Estimates for ideal, clean interfaces

hexagonal Ta4AlC3(0001) on a hexagonal Ti2InN(0001) substrate by ML-predicted r2SCAN+rVV10 => work per unit area to separate the interface into two free surfaces 5.64 J m⁻²
body-centered cubic W(110) on a cubic ZrRh3(110) substrate by ML-predicted r2SCAN+rVV10 => work per unit area to separate the interface into two free surfaces 5.36 J m⁻²
Fm-3m ErAs(100) on Pm-3m PaIr3(100) by ML-predicted r2SCAN+rVV10 => work per unit area to separate the interface into two free surfaces 3.57 J m⁻²
hexagonal Tc(0001) on a chalcopyrite CaGeN2(110) substrate by ML-predicted r2SCAN+rVV10 (remark: this method failed a lab check: work of separation) => work per unit area to separate the interface into two free surfaces 2.28 J m⁻²
tetragonal Sn(110) on a trigonal TiTe2(0001) substrate by ML-predicted r2SCAN+rVV10 => work per unit area to separate the interface into two free surfaces 0.53 J m⁻²
hexagonal Zr(0001) on a TiSi2(010) (Fddd) substrate by ML-predicted r2SCAN+rVV10 => work per unit area to separate the interface into two free surfaces 3.55 J m⁻²
Cmcm CaAg(001) on Pm-3m BaNbO3(100) by ML-predicted r2SCAN+rVV10 => work per unit area to separate the interface into two free surfaces 1.57 J m⁻²
orthorhombic CaTiO3(001) on a monoclinic HfSe3(001) substrate by ML-predicted r2SCAN+rVV10 => work per unit area to separate the interface into two free surfaces 0.37 J m⁻²
trigonal MgBr2(0001) on a cubic ErAuSn(110) substrate by ML-predicted r2SCAN+rVV10 => work per unit area to separate the interface into two free surfaces 0.5 J m⁻²
CrSi2-type NbGe2(0001) on a tetragonal CoGa3(111) substrate by ML-predicted r2SCAN+rVV10 => work per unit area to separate the interface into two free surfaces 2.43 J m⁻²
cubic LuRh2(110) on a CsCl-type HoMg(100) substrate by ML-predicted r2SCAN+rVV10 => work per unit area to separate the interface into two free surfaces 3.65 J m⁻²
cubic Fe(110) on a hexagonal Ti2AlC(0001) substrate by ML-predicted r2SCAN+rVV10 => work per unit area to separate the interface into two free surfaces 4.75 J m⁻²
trigonal SrMg2N2(0001) on a hexagonal AlN(0001)A substrate by ML-predicted r2SCAN+rVV10 => work per unit area to separate the interface into two free surfaces 2.39 J m⁻²
CeO2(110)–Ti(0001) interface by ML-predicted r2SCAN+rVV10 (remark: this method failed a lab check: a work of adhesion's change between two substrates) => reversible work per unit area to separate the interface into two free surfaces 3.68 J m⁻²
orthorhombic Nb2B3(010) on a delafossite PtCoO2(11-20) substrate by ML-predicted r2SCAN+rVV10 => work per unit area to separate the interface into two free surfaces 4.4 J m⁻²
I4/mmm TiH2(112) on Pm-3m Ca3PN(100) by ML-predicted r2SCAN+rVV10 (remark: this method failed a lab check: work of separation) => work per unit area to separate the interface into two free surfaces 1.72 J m⁻²
tetragonal YB4(100) on a monoclinic ScTaO4(010) substrate by ML-predicted r2SCAN+rVV10 (remark: this method failed a lab check: work of separation) => work per unit area to separate the interface into two free surfaces 1.3 J m⁻²
cubic SrS(100) on a cubic CaS(100) substrate by ML-predicted r2SCAN+rVV10 => work per unit area to separate the interface into two free surfaces 0.36 J m⁻²
orthorhombic Cu2SnTe3(010) on a rock-salt ThGe(100) substrate by ML-predicted r2SCAN+rVV10 => work per unit area to separate the interface into two free surfaces 1.09 J m⁻²
cubic PtSn2(110) on a B1 MgO(100) substrate by ML-predicted r2SCAN+rVV10 (remark: this method failed a lab check: work of separation) => work per unit area to separate the interface into two free surfaces 0.43 J m⁻²
B32 LiGa(110) on a tetragonal WSi2(101) substrate by ML-predicted r2SCAN+rVV10 => work per unit area to separate the interface into two free surfaces 1.94 J m⁻²
Fm-3m Li2S(111) on R-3m TlErS2(0001) by ML-predicted r2SCAN+rVV10 => work per unit area to separate the interface into two free surfaces 0.24 J m⁻²
fluorite-type PtIn2(110) on a cubic perovskite RbCaF3(110) substrate by ML-predicted r2SCAN+rVV10 (remark: this method failed a lab check: work of separation) => work per unit area to separate the interface into two free surfaces 0.65 J m⁻²
Cmcm NbB(111) on Pm-3m LaZn(111) by ML-predicted r2SCAN+rVV10 => work per unit area to separate the interface into two free surfaces 3.02 J m⁻²